These calculated values have been blurred a little, so none is exact

With approximate HSE, we obtain for tin on the hafnium site neighboring calcium on the hafnium site (SnHf–CaHf) in monoclinic hafnium oxide in P2₁/c (remark: the host may rearrange around Ca_Hf–Sn_Hf(0); the host may rearrange around Ca_Hf(0)) a binding energy (positive if they attract) (between neutral defects) of 0.29 eV.